Neural-network predictions for materials that may not exist (not calculations).

ML-r2SCAN shifted to the HSE06 gap + SOC predicts that Tl4ThO4 in C2/m has a refractive index at long wavelengths of 2.61.

ML-DFT (r2SCAN) predicts that FeV2Mo2O10 in P-1 has a mean sound speed of 3.83 km/s.

ML-DFT (r2SCAN) gives Sc₂Zn₁₁In₅AgIr in P2₁/m a log moment slope with log volume of 1.81.

ML-DFT (r2SCAN) predicts that La₃Cu₂Ag in P3̄m1 has a cohesive energy with spin-orbit coupling of 3.89 eV/atom.

ML-r2SCAN+rVV10 gives BaCa₈P₆ in R3̄ a widest phonon gap of 1 cm-1.

ML-r2SCAN shifted to the HSE06 gap predicts that La₂ZnPdO₆ in P2₁/c has a direct absorption at 589 nm of 0.0 per μm.

ML-r2SCAN+rVV10 gives CrMnBi₆ in R3̄ an interband ε2 (3 eV) of 15.6.

ML-DFT (r2SCAN) gives Zr₃Hg₅O₁₃ in P3 a volume of 14.3 Å³ per atom.

ML-DFT (r2SCAN) predicts that In₈ZnBi₂ in Immm has an absorption of a small sphere in water (400 to 700 nm) of 6.20 μm²/μm³.

ML-r2SCAN+rVV10 and r2SCAN predicts that CsRbGeBr₄ in C2/c has a mean longitudinal polar phonon of 14.3 meV.

ML-DFT (r2SCAN) predicts that Zr₉Ti₃FeCu₃Si₄ in P4mm has a resistivity times mean free path of 22.6 ×10⁻¹⁶ Ω m².

ML-r2SCAN+rVV10 gives TiBeP₄Br₈N₆ in I4̄2d a distance to the next valence band of 0.002 eV.

ML-DFT (r2SCAN) gives SnFeZrS₃ in P2₁/m a distance to the next valence band of its spin of 0.126 eV.

ML-DFT (r2SCAN) gives U₂ZrBi₅ in Pnma a widest phonon gap of 8 cm-1.

ML-DFT (r2SCAN) predicts that RbEuP₄O₁₂ in P2₁/c (at 300 K) has a median free path (heat carriers) of 10.5 nm.

ML-DFT (r2SCAN) predicts that Rb₂TiF₆ in Fm3̄m has a total infrared intensity of 2332 km/mol.

ML-DFT (r2SCAN) gives RaBe(PO₄)Cl in Cc a birefringence of 0.022.

ML-r2SCAN + SOC gives LaNpNbF₁₂ in P2₁ a valence spin splitting coefficient α of 0.0890 eV Å.

ML-r2SCAN+U predicts that CaMnSi₂O₆ in C2/c has a predicted gap slope with log volume of 0.30 eV.

ML-DFT (r2SCAN) predicts that La4CoCd in F-43m has a mean sound speed of 1.63 km/s.

ML-DFT (r2SCAN) gives Fe₅Ga₄Al in P4/mmm a mean sound speed of 3.37 km/s.

ML-DFT (r2SCAN) gives Y₂CoPtZn in Imm2 an elastic constant (C33) of 158 GPa.

ML-DFT (r2SCAN) gives Zn₂Rh₃Nb₅ in R3̄m a net magnetic moment of 0.001 μB per atom.

ML-DFT (r2SCAN) predicts that MgDy₂O₄ in P4₁22 has a mean sound speed of 3.33 km/s.

ML-r2SCAN+rVV10 and r2SCAN gives BiInAl₂S₆ in C2/c a total infrared intensity of 5872 km/mol.

ML-DFT (r2SCAN) predicts that Sr2PdNi4Ge3 in P-4m2 has an interband ε2 (2 eV) of 13.3.

ML-DFT (r2SCAN) predicts that ZnH₄C₄O₄ in C2/c has a distance to the next valence band of 0.001 eV.

ML-DFT (r2SCAN) predicts that LaCuAl in Imm2 has a cohesive energy with spin-orbit coupling of 4.19 eV/atom.

ML-DFT (r2SCAN) gives GeAu₇ in I4/mmm an interband ε2 (1.25 eV) of 34.5.

ML-DFT (r2SCAN) predicts that Hf₂Mn₃Si₅ in P6/mmm has an interband ε2 (3 eV) of 16.0.

ML-r2SCAN+rVV10 predicts that Ni₃Sn₄(100) [C2/m] deposited on YNiSb(110) [F4̄3m] has an interface dipole of 0.62 eV.

ML-hybrid DFT (HSE06) predicts that Ca₂Te₃O₈ in C2/c has a birefringence of 0.174.